Machine-learning estimates, not calculations

cubic Ba<sub>3</sub>SnO(110)/orthorhombic Nb<sub>3</sub>B<sub>4</sub>(001) junction by estimated r2SCAN+rVV10 -> ideal work of separation 1.42 J m-2
orthorhombic Y<sub>3</sub>Ge<sub>4</sub>(001)/mullite-type Bi<sub>2</sub>Al<sub>4</sub>O<sub>9</sub>(010) junction by estimated r2SCAN+rVV10 (remark: this method failed a lab check: work of separation) -> ideal work of separation 0.84 J m-2
rhombohedral lithium cobalt oxide (10-14)/orthorhombic dicalcium stannide (001) junction by estimated r2SCAN+rVV10 -> ideal work of separation 1.35 J m-2
P63/mmc Ru(0001) on R-3m Sr2NBr(10-14) by estimated r2SCAN+rVV10 (remark: this method failed a lab check: work of separation) -> ideal work of separation 1.29 J m-2
Pm-3m Ba3SnO(100) on F-43m ZnS(110) by estimated r2SCAN+rVV10 (remark: this method failed a lab check: work of separation) -> ideal work of separation 1.03 J m-2
cubic YP(100)/orthorhombic Sr<sub>3</sub>P<sub>4</sub>(100) junction by estimated r2SCAN+rVV10 (remark: this method failed a lab check: work of separation) -> ideal work of separation 1.16 J m-2
tetragonal CuAu(101)/cubic SrHg(100) junction by estimated r2SCAN+rVV10 -> ideal work of separation 2.19 J m-2
cubic Ta<sub>3</sub>Al<sub>2</sub>C(110)/body-centered cubic Li(100) junction by estimated r2SCAN+rVV10 -> ideal work of separation 2.24 J m-2
cubic V<sub>3</sub>Sn(110)/cubic BeS(110) junction by estimated r2SCAN+rVV10 (remark: this method failed a lab check: work of separation) -> ideal work of separation 2.63 J m-2
tetragonal HfH<sub>2</sub>(101)/tetragonal Mo<sub>2</sub>N(100) junction by estimated r2SCAN+rVV10 -> ideal work of separation 3.26 J m-2
B2 TbZn(110)/Co2Si-type Ni<sub>2</sub>Ge(100) junction by estimated r2SCAN+rVV10 -> ideal work of separation 2.8 J m-2
Pm-3m YbHg(100) on P63mc MoN(10-10) by estimated r2SCAN+rVV10 -> ideal work of separation 2.86 J m-2
K2NiF4-type Ba<sub>2</sub>ZrS<sub>4</sub>(001)/tetragonal AuI(001) junction by estimated r2SCAN+rVV10 -> ideal work of separation 0.28 J m-2
orthorhombic FeAl<sub>3</sub>Si<sub>2</sub>(001)/trigonal IrGe<sub>4</sub>(10-11) junction by estimated r2SCAN+rVV10 -> ideal work of separation 2.64 J m-2
tetragonal TmOI(001)/orthorhombic CoAsS(010) junction by estimated r2SCAN+rVV10 -> ideal work of separation 0.53 J m-2
C2/m Ni3Sn4(001) on Fm-3m KBr(100) by estimated r2SCAN+rVV10 (remark: this method failed a lab check: work of separation) -> ideal work of separation 0.32 J m-2